Values estimated by a neural network for real and hypothetical materials (not simulated directly):

ML-r2SCAN run on CuAl2SnS6 (space group C2/c) finished: plasma frequency ωp = 1.10 eV
ML-r2SCAN run on YPdP (space group P-6m2, no. 187) finished: plasma frequency ωp = 3.78 eV
ML-r2SCAN run on In13Co4SiPd3 (space group Aea2, no. 41) finished: plasma frequency ωp = 2.59 eV
ML-r2SCAN run on Ti4WIr5 (space group P4/mmm, no. 123) finished: plasma frequency ωp = 5.52 eV